Within ML-DFT (r2SCAN), F4 Fr1 H5 I2 O6 (space group P-1) is found to have an E_f of -1.2 eV per atom. Ge(110) with a Nb3Au2 overlayer was studied in ML-DFT (r2SCAN), where its interfacial energy equals 0.5 J/m2. scandium(III) sulfide (Sc2S3) (space group Cm) was studied in ML-hybrid DFT (HSE06), where its predicted VBM–CBM gap equals 2.0 eV. Within ML-r2SCAN+rVV10, the RuAl(110)/wolframite-structured ZnWO4(010) interface (remark: this method failed a lab check) is found to have a work of separation (WoS) of 1.1 J/m2.